# Neural-network predictions

| formula | space group | system | theory | remark | result |
|---|---|---|---|---|---|
| a-Nb-Bi-Hf-O (cation ratio Nb:Bi:Hf = 59:25:16) | - | - | ML-r²SCAN+rVV10 | a learned potential made the glass | ΔE_f -2.71 eV/atom |
| NbCd/ZrO2 | - | - | ML-r²SCAN | a learned potential made the glass; this method failed a lab check | EWF 3.85 eV |
| trigonal Nb3SBrCl6 | P3m1, no. 156 | - | ML-r²SCAN+rVV10 | - | effective mass of holes 8.6 m_0 |
| half-Heusler TiFeSb | - | - | ML-r²SCAN, quasi-harmonic to first order | - | mean linear thermal expansion coefficient at room temperature from r2SCAN 10.0 ppm/K |
| monoclinic NaPb2Li2F11 | P21, no. 4 | - | ML-r²SCAN+U | - | effective mass of electrons 1.00 m_0 |
| orthorhombic samarium metaborate | Pca21, no. 29 | - | ML-HSE06 | 4f levels left out | predicted VBM–CBM gap 7.40 eV |
| monoclinic ZnRhAl4Ca16N16 | C2/m, no. 12 | (100) surface plane | ML-r²SCAN+rVV10 | - | surface energy σ 1.10 J/m2 |
| junction between InP0.625As0.375 and In0.5625Ga0.4375As0.5625P0.4375 grown on GaAs(001) | - | - | ML-HSE06 + SOC | this method failed a lab check | VBM of InAs0.375P0.625 relative to In0.5625Ga0.4375As0.5625P0.4375 0.04 eV |
| P2/c InTaO4(010) on P212121 BaSiO3(001) | - | - | ML-r²SCAN+rVV10 with HSE06 band edges | - | VBM of InTaO4 relative to BaSiO3 0.16 eV |
| HfRh on ZnTe(001) | - | - | ML-r²SCAN with HSE06 band edges | this method failed a lab check | n-type Schottky barrier 1.06 eV |
| Sr8Bi5Cl | I-4 | - | ML-r²SCAN+rVV10 | - | effective mass of electrons 0.160 m_0 |
| hexagonal Ti2AlC(0001)/α-SrTa2O6(101) stack | - | - | ML-r²SCAN+rVV10 | this method failed a lab check | W_sep 1.82 J/m2 |
| orthorhombic K4As2Se6·4H2O | Pnnm, no. 58 | - | ML-HSE06 | - | predicted VBM–CBM gap 2.04 eV |
| cubic CoSi2(111)/high-temperature hexagonal BaAl2O4(0001) Schottky contact | - | - | ML-r²SCAN+rVV10 with HSE06 band edges | this method failed a lab check | n-type Schottky barrier 1.54 eV |
| cubic Mn3Ni | Pm-3m, no. 221 | - | ML-PBEsol | - | shear modulus 146 GPa |
| triclinic IrGaO3 | P-1, no. 2 | neutral vacancy on the oxygen sublattice (V(O)), O-rich | ML-r²SCAN | - | ΔE_f 3.46 eV |
| orthorhombic Ca18Y6Fe3AgGe4 | Fmmm, no. 69 | - | ML-r²SCAN | - | predicted VBM–CBM gap 0.00 eV |
| hexagonal Mg6AuBi2 | P-62m, no. 189 | - | ML-r²SCAN | - | plasma energy 4.04 eV |
| a-Y21.3Al21.3O44.8N12.6 | - | - | an ML model of a learned potential | - | density 4.20 g/cm^3 |
| CrY/ZrO2 | - | - | ML-r²SCAN | a learned potential made the glass | rigid work of separation 4.21 J/m2 |
| amorphous antimony-selenium-sulfur (25 at.% Sb, 63 at.% Se and 12 at.% S) | - | - | ML-r²SCAN | a learned potential made the glass | static dielectric constant ε_0 19.1 |
| Y3Co15Cu4S26 | F-43m | (100) surface | ML-r²SCAN | - | work function φ 4.96 eV |
| SrGe3Ir7O18 | C2 | - | ML-HSE06 | - | predicted VBM–CBM gap 0.12 eV |
| rhombohedral Cs7GaGeF12 | R-3m, no. 166 | - | ML-r²SCAN | - | effective mass of holes 12.6 m_0 |